These calculated values have been blurred a little, so none is exact.

In this work, the segregation energy per defect for a Σ5(210) Cu GB with Si_i at site 1 at the approximate r2SCAN (Ansatz, relaxing) level is about -0.14 eV.
For the Cl_C-B_C associate in 4H-SiC, the binding energy of the complex for (B_C-Cl_C)^0 from B_C^-1 + Cl_C^+1 (positive if bound) expected from approximate HSE06 is 1.12 eV.
Property: ΔG_seg at grain boundaries; system: Cl-doped Cu at 650 K; approximate r2SCAN value: -1.0 eV.
The value we adopt for the approximate HSE06 trap depth E_c − E_t (-3/-1) of the F_O-C_O associate in α-Al2O3 (R-3c, no. 167) (remark: C_O–F_O(-1) has rearranged away from the named sites) is -0.06 eV.
For the energy of the interstitial configuration at the interface, measured from the primary interface site for interstitial Cl at the InAs/GaSb(001) interface (1.33×10¹⁴ per cm²), the approximate r2SCAN value is -0.04 eV.
Our approximate HSE06 estimate of the trap level E_t − E_v (0/+1) for the F_i-Nb_Hf associate in monoclinic HfO2 (remark: Nb_Hf–F_i can rearrange into a lower defect) is about 1.24 eV.
System: Im-3m Ta(110) on P-421m BaTe3(100) (remark: this method failed a lab check: work of separation); functional: approximate r2SCAN+rVV10; ideal work of separation: about 2.5 J m-2.
When interstitial Ga (Ga_i) diffusion in zinc-blende ZnSe (F-43m, no. 216, +3 charge state) is treated with approximate r2SCAN, the E_mig for 3D diffusion is about 1.74 eV.
According to approximate r2SCAN, the E_mig within the (0 0 1) plane for interstitial Pd (Pd_i) diffusion in ordered zinc-blende GaInAs2 (P-4m2, no. 115, neutral) equals 0.18 eV.
The binding energy of the complex for (F_O-Vac_Hf)^+1 from F_O^+1 + Vac_Hf^0 (positive if bound) for the Vac_Hf-F_O associate in monoclinic HfO2 (P2_1/c, no. 14) (remark: the host may rearrange around F_O–v_Hf(+1); the host may rearrange around v_Hf(0)), according to approximate PBE0, is 0.3 eV.
Method: approximate r2SCAN; property: E_rel (lowest found at r = 5.45 Å, q = 0, zero at the nearest pair); structure: the In_Si-As_Si associate in diamond cubic Si; value: 0.50 eV.
Question: For the Zr_Hf-Sr_Hf associate in ferroelectric orthorhombic HfO2, what is the metastable trap depth E_c − E_t (-1/0) in approximate HSE06? Answer: about 5.02 eV.
